Machine-learning estimates for possibly hypothetical materials.

compound; symmetry; theory; remark; result
amorphous Al42La35Mg23 oxynitride with 14% N; -; ML-r2SCAN+rVV10; a learned potential made the glass; Young's modulus of elasticity 104 GPa
barium strontium titanium oxide (Ba₂SrTi₂O₇); I4/mmm; ML-r2SCAN+rVV10; -; ΔE_f -3.4 eV atom⁻¹